Learned estimates of DFT results for materials that may not exist

- AlP0.875Sb0.125/In0.625Ga0.375As on GaAs0.9375Sb0.0625(001): ML-HSE06 with spin–orbit coupling (remark: this method failed a lab check) conduction band lineup (In$_{0.625}$Ga$_{0.375}$As measured from AlP$_{0.875}$Sb$_{0.125}$) -0.24 eV
- Al$_{0.625}$Ga$_{0.375}$As$_{0.875}$Sb$_{0.125}$/magnesium sulfide interface, coherently strained to (001)-oriented GaAs: ML-HSE06 with spin–orbit coupling (remark: this method failed a lab check) conduction band lineup (MgS measured from Al$_{0.625}$Ga$_{0.375}$As$_{0.875}$Sb$_{0.125}$) 0.10 eV
- InAlP (In content 50%)/SiGe (Ge content 87.5%) interface, coherently strained to (001)-oriented Si$_{0.75}$Ge$_{0.25}$: ML-HSE06 with spin–orbit coupling (remark: this method failed a lab check) conduction band lineup (Si$_{0.125}$Ge$_{0.875}$ measured from In$_{0.5}$Al$_{0.5}$P) 0.09 eV
- Al0.9375Ga0.0625Sb/Al0.3125Ga0.6875As0.0625Sb0.9375 on InP(001): ML-HSE06 with spin–orbit coupling (remark: this method failed a lab check) conduction band lineup (Al$_{0.3125}$Ga$_{0.6875}$As$_{0.0625}$Sb$_{0.9375}$ measured from Al$_{0.9375}$Ga$_{0.0625}$Sb) 0.11 eV